VPbO3(1 3 0) slab (space group I4/m, no. 87), from the bulk band edges
functional: ML-HSE06
ionization potential (IP): 5.99 eV

Li2GeSiS4(1 1 0) slab (space group Pmn21, no. 31), from the bulk band edges
functional: ML-r2SCAN
ionization potential (IP): 5.45 eV

Bi2Sr5O2(1 0 1) slab (space group P4/mmm, no. 123), from the bulk band edges
functional: ML-r2SCAN+rVV10
ionization potential (IP): 3.28 eV

HfCuNS(01-12) slab (space group R-3m, no. 166), from the bulk band edges
functional: ML-r2SCAN
ionization potential (IP): 4.68 eV

PdSiSeS2(0 0 1) slab (space group C2/m, no. 12), from the bulk band edges
functional: ML-r2SCAN+rVV10
ionization potential (IP): 6.06 eV

MnCoNaRbSe3(1 0 0) slab (space group C2, no. 5), from the bulk band edges
functional: ML-HSE06
ionization potential (IP): 4.64 eV

SrCa2(O2)3 (space group C2/c), (110) surface, from the bulk band edges
functional: ML-HSE06
ionization potential (IP): 5.37 eV

Zn2SiO4 (space group Pnma), (111) surface, from the bulk band edges
functional: ML-HSE06
ionization potential (IP): 8.12 eV

CaFe2O7B2(10-14) slab (space group R32, no. 155), from the bulk band edges
functional: ML-r2SCAN+U
ionization potential (IP): 7.21 eV

CdK4F6(0 0 1) slab (space group I-4m2, no. 119), from the bulk band edges
functional: ML-HSE06
ionization potential (IP): 7.15 eV

HoSc4Cr3Se9S3 (space group Pnma), (100) surface, from the bulk band edges
functional: ML-HSE06
remark: 4f levels left out
ionization potential (IP): 6.04 eV

Ga4GeSe4(2 1 3) slab (space group I-4, no. 82), from the bulk band edges
functional: ML-HSE06
ionization potential (IP): 5.95 eV